{"compound": "ZnBi6S5", "space_group": "C2/m", "method": "ML-DFT-HSE06", "predicted band gap [eV]": 0.00}